Estimates, from a fitted model

For each compound: ML-estimated stiffness coefficient C44 [GPa]; ML-estimated Debye temperature Θ_D [K]
Mg$_{0.97}$Mn$_{0.03}$O$_{2}$H$_{2}$: 22.2 572
CrTiZr: 35.6 288
Na$_{2}$HgI$_{2}$Br$_{2}$: 4.70 97.4
Ba15La8NiGe14: 16.4 183
SrTlF$_{3}$: 15.8 215
IrTe1.8S0.2 [P-3m1]: 35.2 204
LaHBr$_{2}$: 11.3 192
Mg$_{3}$In$_{2}$Ge$_{3}$S$_{12}$: 21.0 295